| crystal | space group | functional | plasma frequency ωp [eV] |
|---|---|---|---|
| RbO4Ga6 | I-42m | ML-r²SCAN | 2.54 |
| Ca4Pt4BrCl | Cmmm | ML-r²SCAN | 2.52 |